Estimated by a model fitted to DFT

cubic RbBr (110) grown on zinc-blende ZnTe (110)
functional: ML-estimated r2SCAN+rVV10
work of separation: 0.2 J m-2

cubic ScPd₃ (111) grown on cubic BaMoO₃ (111)
functional: ML-estimated r2SCAN+rVV10
work of separation: 3.2 J m-2

trigonal Pr₂O₂S (0001) grown on rock-salt LiF (100)
functional: ML-estimated r2SCAN+rVV10
work of separation: 0.5 J m-2

I4/mmm MoSi2(001) on I41/amd Mg2NF(001)
functional: ML-estimated r2SCAN+rVV10
remark: this method failed a lab check: work of separation
work of separation: 1.3 J m-2